Output of a DFT surrogate for possibly hypothetical materials.

[ML-DFT-r2SCAN] cobalt containing dissolved chromium at 600 kelvin: GB segregation free energy = -0.2 eV
[ML-DD-RSH-CAM] CaSr₇O₈ in P3m1, Si atom occupying a Ca lattice site (remark: further charges may be stable): acceptor ionization energy (1-/0) = 6.1 eV
[ML-DFT-r2SCAN] V2CuRh2 in P4/m: plasma frequency ω_p = 3.0 eV
[ML-HSE06 + spin-orbit coupling] GaAsSb (Sb fraction 0.6875)/InAlAs (In fraction 0.3125) heterojunction, (001) orientation, at the in-plane lattice constant of GaAs (remark: this method failed a lab check): E_v(GaAs₀.₃₁₂₅Sb₀.₆₈₇₅) - E_v(In₀.₃₁₂₅Al₀.₆₈₇₅As) = 1.1 eV
[ML-r2SCAN with HSE06 band edges] Na₄GeO₄ in P1̄, Al atom occupying a Ge lattice site (remark: further charges may be stable): acceptor ionization energy (1-/0) = 2.4 eV
[ML-DFT-r2SCAN] a-Co₇₆Sc₇B₁₇ (remark: a learned potential made the glass; the modulus is about 15% above a fully relaxed glass's): Young's modulus (Y) = 158 GPa
[ML-r2SCAN, quasi-harmonic to first order] KCo₂Si₂ in I4/mmm: α_V/3 at 300 K (r2SCAN) = 15 10⁻⁶/K
[ML-DFT-r2SCAN] In6B in P-3m1, (10-11) surface: work function Φ = 4.0 eV
[ML-HSE06 + spin-orbit coupling] AlAsSb (Sb fraction 0.4375)/Ge heterojunction, (110) orientation, at the in-plane lattice constant of In₀.₇₅Ga₀.₂₅As (remark: this method failed a lab check): E_c(Ge) - E_c(AlAs₀.₅₆₂₅Sb₀.₄₃₇₅) = -0.9 eV
[ML-DFT-r2SCAN] Hf₂NbGe₂(201) slab in P4/mbm: work function Φ = 4.3 eV
[ML-DFT-r2SCAN] aluminum containing dissolved sulfur at 500 kelvin: GB segregation free energy = -1.1 eV
[ML-r2SCAN+rVV10 with HSE06 band edges] I4/mmm BaO2(001) on P-6m2 InSe(0001): E_v(BaO₂) - E_v(InSe) = -0.1 eV
[ML-DFT-r2SCAN] Ca₂Mg₂Cu₃ in C2/m: bulk modulus B = 46 GPa
[ML-DFT-HSE06] BaTe₄O₉ in C2/c, F atom occupying a Te lattice site (remark: further charges may be stable): E(0/1+) - E_VBM = 1.4 eV
[ML-DFT-r2SCAN] Pd on a ZnTe(110) substrate: areal energy density of the interface = -0.1 J/m²
[ML-DFT-HSE06] Cs₂Cu₂ZrSe₄ in C222, K atom occupying a Cs lattice site (remark: further charges may be stable): acceptor ionization energy (1-/0) = 2.6 eV